Estimates from a network trained on simulations for possibly hypothetical materials

CuAl$_2$AsSe$_2$ (I-4m2) by ML-HSE06 with spin-orbit coupling -> estimated energy band gap 1.8 eV
Ba$_4$GeP$_4$ (P-43n) by ML-r2SCAN+rVV10 -> direction-averaged phonon thermal conductivity of the isotopically pure crystal at 300 K from the Boltzmann transport equation with r2SCAN 2.1 W/(m·K)
Ti$_2$CO$_2$(101) (P2$_1$/m) by ML-r2SCAN -> surface energy γ 1.0 J/m^2
C8H12O4 (I4/mmm), (103) surface by ML-r2SCAN+rVV10 -> valence band maximum below the vacuum level 6.1 eV
C$_{14}$H$_{15}$O$_{22}$S$_4$Gd$_3$ (P-1) by ML-r2SCAN+rVV10 -> shear modulus μ 18 GPa
Sr$_3$BiO (Pm-3m) by ML-r2SCAN+rVV10 (remark: without LO-TO splitting) -> top zone-centre optical mode 266 cm^-1
Fr2AgMnF6 (I4/mmm) by ML-r2SCAN+U -> effective mass of holes 1.4 m_e
Mg$_4$Cu$_2$Sn$_3$ (C2/m) by ML-r2SCAN -> free-carrier plasma frequency 5.4 eV
SrRe$_2$O$_8$·H$_2$O (P-1) by ML-r2SCANh -> electronic dielectric constant 2.7
TaNi$_2$Ga/SiGe (100) contact by ML-r2SCAN -> interface energy E$_{int}$ 0.6 J/m^2
hafnium aluminum titanium oxide glass (Al/(Hf+Al+Ti) = 0.12, Ti/(Hf+Al+Ti) = 0.06) by ML-r2SCAN (remark: a learned potential made the glass) -> static relative permittivity 18
P212121 BeO2H2(001) on C2/m As2Te3(100) by ML-r2SCAN+rVV10 with HSE06 band edges -> valence band offset (BeO$_2$H$_2$ relative to As$_2$Te$_3$) -3.9 eV
Pnnm PtO2(010) on Pm-3m BaZrO3(100) by ML-r2SCAN+rVV10 with HSE06 band edges -> valence band offset (PtO$_2$ relative to BaZrO$_3$) 0.3 eV
W$_3$GeC (I4/mcm), neutral C vacancy defect, C-rich limit by ML-r2SCAN -> formation energy E$_f$ -0.2 eV
Hf$_5$Si$_3$/Si (100) contact, with interfacial Hf by ML-r2SCAN with HSE06 band edges (remark: this method failed a lab check) -> n-type barrier height 0.3 eV
AlCrSiAg$_2$Se$_6$ (I-4) by ML-r2SCAN and r2SCAN+rVV10 -> electronic dielectric constant 8.0
MgMn5NbSn5 (C2) by ML-r2SCAN -> estimated energy band gap 0.0 eV
InTc$_2$Pb$_2$Cl$_{15}$ (C2/m) by ML-r2SCAN+rVV10 -> estimated energy band gap 1.7 eV
Ti3Cr3Si16 (I4/m) by ML-r2SCAN -> shear modulus μ 126 GPa
KLuZnTe$_3$(110) (Cmcm) by ML-r2SCAN -> valence band maximum below the vacuum level 4.5 eV
Al$_{0.875}$Ga$_{0.125}$P$_{0.6875}$Sb$_{0.3125}$–In$_{0.3125}$Al$_{0.6875}$As$_{0.375}$P$_{0.625}$ heterointerface (substrate: GaAs(001)) by ML-HSE06 + SOC (remark: this method failed a lab check) -> valence band offset (Al$_{0.875}$Ga$_{0.125}$P$_{0.6875}$Sb$_{0.3125}$ relative to In$_{0.3125}$Al$_{0.6875}$As$_{0.375}$P$_{0.625}$) 0.5 eV
CsErCdSe3 (Cmcm) by ML-r2SCAN+rVV10 (remark: without LO-TO splitting) -> top zone-centre optical mode 211 cm^-1
ErGa$_3$/AlGaAs$_2$ (110) contact by ML-r2SCAN -> interface energy E$_{int}$ 0.4 J/m^2
ZrFeHg (Cmcm), (021) surface by ML-LDA -> work function 4.2 eV
face-centered cubic Al, Ca at infinite dilution by ML-r2SCAN -> enthalpy of dissolution of the solute from its elemental form 0.3 eV
Sc$_2$AuSn (I4/mmm) by ML-r2SCAN -> ΔH$_f$ -0.7 eV/atom
V dissolved in Ni at 550 K by ML-r2SCAN -> GB segregation free energy -0.2 eV
SnSbBS$_4$ (P2$_1$) by ML-r2SCAN+rVV10 (remark: without LO-TO splitting) -> top zone-centre optical mode 907 cm^-1
K$_3$Y$_3$ThTe$_8$ (R-3m), Ba dopant on a K site, optimal growth conditions for forming the defect by ML-r2SCAN+rVV10 with HSE06 band edges (remark: further charges may be stable) -> formation energy with the Fermi level at midgap -0.5 eV
Y3MgAlS7 (P63) by ML-r2SCAN -> ΔH$_f$ -2.0 eV/atom
crystalline Nb$_3$Si on an amorphous HfSiO$_4$ substrate, with 4.5 interfacial O atoms per nm² by ML-r2SCAN (remark: a learned potential made the glass; this method failed a lab check) -> gate electrode EWF 4.3 eV
Y$_5$ZnO$_4$ (I4/m) by ML-r2SCAN -> r2SCAN plasma frequency 2.9 eV